Estimated by a model fitted to DFT

Task: estimate the ML-estimated r2SCAN+rVV10 result for Pm-3m ZrIr3(100) on P63/mmc Pt2Si3(10-10).
Answer: ideal work of separation 4.7 J m-2

Task: estimate the ML-estimated r2SCAN+rVV10 result for TbMg(110) on top of BaZrO₃(110) (remark: this method failed a lab check: work of separation).
Answer: ideal work of separation 1.62 J m-2

Task: estimate the ML-estimated r2SCAN+rVV10 result for LaScO₃(001) on top of Ag₂SeO₄(011).
Answer: ideal work of separation 1.52 J m-2

Q: What does ML-estimated r2SCAN+rVV10 give for bcc W(100) on top of SrTl(111)?
A: The ideal work of separation is 2.42 J m-2.

Q: What does ML-estimated r2SCAN+rVV10 give for NbB₂(112̄0) on top of AgGaTe₂(103) (remark: this method failed a lab check: work of separation)?
A: The ideal work of separation is 1.46 J m-2.

Q: What does ML-estimated r2SCAN+rVV10 give for Fm-3m CdF2(110) on R-3m Sr3P2O8(0001)?
A: The ideal work of separation is 0.85 J m-2.

Q: What does ML-estimated r2SCAN+rVV10 give for Ti₂GaN(0001) on top of Ca₃VN₃(100) (remark: this method failed a lab check: work of separation)?
A: The ideal work of separation is 1.66 J m-2.

Q: What does ML-estimated r2SCAN+rVV10 give for Cmc21 Ca3Ti2O7(100) on P-4m2 AlGaAs2(001) [zincblende (100)]?
A: The ideal work of separation is 1.18 J m-2.